Surrogate-model predictions

{"formula": "β-Si3N4", "case": "vacancy of Si next to interstitial Mn", "xc": "ML-predicted HSE06", "remark": "shallow levels aren't counted", "+1/0 thermodynamic level (from VBM) [eV]": 1.01}
{"formula": "C", "sg": "Fd-3m", "case": "In on C's site next to interstitial vanadium (V, which isn't a vacancy)", "xc": "ML-HSE06", "remark": "shallow levels aren't counted", "donor level (1+/0) above Ev [eV]": 2.91}